Properties predicted by machine learning for known or invented materials.

## ZnSe0.0625Te0.9375/Zn0.625Mg0.375Se0.25Te0.75 interface grown on In0.0625Al0.9375Sb(001)
ML-HSE06 + spin-orbit coupling results
estimated band gap of the second layer: 2.04 eV

## In0.375Ga0.625As/Zn0.1875Cd0.8125Se interface grown on In0.375Ga0.625As(001)
ML-HSE06 + spin-orbit coupling results
estimated band gap of the second layer: 1.44 eV

## gallium antimonide/InAs0.5P0.5 interface grown on InAs(001)
ML-HSE06 + spin-orbit coupling results
estimated band gap of the second layer: 0.67 eV

## In0.1875Al0.375Ga0.4375As/In0.375Ga0.625As on InP(001)
ML-HSE06 + spin-orbit coupling results
estimated band gap of the second layer: 0.607 eV

## In0.375Ga0.625As0.9375Sb0.0625/AlAs0.5625P0.4375 interface grown on AlAs0.6875Sb0.3125(001)
ML-HSE06 + spin-orbit coupling results
estimated band gap of the second layer: 1.64 eV

## Si0.96875Ge0.03125/Si0.59375Ge0.40625 interface grown on Ge(110)
ML-HSE06 + spin-orbit coupling results
estimated band gap of the second layer: 0.87 eV

## GaAs0.0625Sb0.9375/InAs0.4375P0.5625 interface grown on ZnSe(001)
ML-HSE06 + spin-orbit coupling results
estimated band gap of the second layer: 0.92 eV

## silicon/Si0.625Ge0.25Sn0.125 interface grown on GaAs(110)
ML-HSE06 + spin-orbit coupling results
estimated band gap of the second layer: 0.77 eV

## In0.25Al0.3125Ga0.4375N/In0.25Al0.5Ga0.25N interface grown on AlN(0001)
ML-HSE06 + spin-orbit coupling results
estimated band gap of the second layer: 2.97 eV

## In0.75Al0.25P/In0.0625Al0.1875Ga0.75As0.75P0.25 on Ge(110)
ML-HSE06 + spin-orbit coupling results
estimated band gap of the second layer: 1.70 eV

## Si0.90625Sn0.09375/AlAs on GaAs(001)
ML-HSE06 + spin-orbit coupling results
estimated band gap of the second layer: 1.88 eV

## In0.1875Al0.125Ga0.6875As/Si0.875Sn0.125 interface grown on Ge(110)
ML-HSE06 + spin-orbit coupling results
estimated band gap of the second layer: 0.82 eV

## InAs0.75P0.0625Sb0.1875/Zn0.1875Cd0.8125Se0.375Te0.625 interface grown on ZnTe(110)
ML-HSE06 + spin-orbit coupling results
estimated band gap of the second layer: 1.17 eV

## Hg0.3125Zn0.6875S0.1875Se0.8125/In0.25Ga0.75P interface grown on InP(001)
ML-HSE06 + spin-orbit coupling results
estimated band gap of the second layer: 1.24 eV

## In0.6875Ga0.3125P/Al0.9375Ga0.0625As0.3125P0.6875 interface grown on GaP(001)
ML-HSE06 + spin-orbit coupling results
estimated band gap of the second layer: 1.94 eV

## Si0.25Ge0.625Sn0.125/Si0.21875Ge0.78125 interface grown on Si0.5Ge0.5(110)
ML-HSE06 + spin-orbit coupling results
estimated band gap of the second layer: 0.74 eV

## InAs0.5625P0.4375/aluminum antimonide interface grown on InAs(110)
ML-HSE06 + spin-orbit coupling results
estimated band gap of the second layer: 1.34 eV

## In0.0625Ga0.9375N/gallium nitride interface grown on In0.125Al0.875N(0001)
ML-HSE06 + spin-orbit coupling results
estimated band gap of the second layer: 3.25 eV

## gallium phosphide/indium phosphide interface grown on InAs0.6875Sb0.3125(001)
ML-HSE06 + spin-orbit coupling results
estimated band gap of the second layer: 0.64 eV

## GaAs0.4375P0.0625Sb0.5/ZnSe0.75Te0.25 interface grown on GaAs(001)
ML-HSE06 + spin-orbit coupling results
estimated band gap of the second layer: 1.92 eV

## Si0.125Ge0.875/In0.5625Al0.4375P interface grown on Ge(001)
ML-HSE06 + spin-orbit coupling results
estimated band gap of the second layer: 2.14 eV

## In0.375Al0.625P0.9375Sb0.0625/Si0.28125Ge0.71875 interface grown on Si0.25Ge0.75(001)
ML-HSE06 + spin-orbit coupling results
estimated band gap of the second layer: 0.92 eV

## Zn0.375Mg0.625Se/GaAs0.3125Sb0.6875 interface grown on InAs0.3125P0.6875(110)
ML-HSE06 + spin-orbit coupling results
estimated band gap of the second layer: 0.582 eV

## In0.3125Ga0.6875As0.375Sb0.625/gallium antimonide interface grown on GaSb(001)
ML-HSE06 + spin-orbit coupling results
estimated band gap of the second layer: 0.582 eV

## In0.1875Al0.6875Ga0.125As/In0.5Al0.5As0.625Sb0.375 interface grown on In0.125Al0.875Sb(001)
ML-HSE06 + spin-orbit coupling results
estimated band gap of the second layer: 0.78 eV

## In0.75Ga0.25As0.75P0.25/In0.5625Al0.25Ga0.1875As on InP(001)
ML-HSE06 + spin-orbit coupling results
estimated band gap of the second layer: 0.98 eV

## Al0.125Ga0.875Sb/aluminum antimonide interface grown on GaSb(110)
ML-HSE06 + spin-orbit coupling results
estimated band gap of the second layer: 1.42 eV

## Ge0.9375Sn0.0625/In0.625Al0.375P interface grown on In0.6875Ga0.3125P(001)
ML-HSE06 + spin-orbit coupling results
estimated band gap of the second layer: 2.18 eV

## In0.625Ga0.375As0.5625P0.4375/AlAs0.75Sb0.25 interface grown on InP(001)
ML-HSE06 + spin-orbit coupling results
estimated band gap of the second layer: 1.51 eV

## Zn0.0625Cd0.9375Te/Cd0.75Mg0.25Te interface grown on CdTe(110)
ML-HSE06 + spin-orbit coupling results
estimated band gap of the second layer: 1.65 eV

## Ge0.875Sn0.125/Al0.25Ga0.75As0.625Sb0.375 on Ge0.9Sn0.1(001)
ML-HSE06 + spin-orbit coupling results
estimated band gap of the second layer: 1.14 eV

## In0.4375Al0.5625As/AlAs0.625P0.375 interface grown on Ge(110)
ML-HSE06 + spin-orbit coupling results
estimated band gap of the second layer: 2.01 eV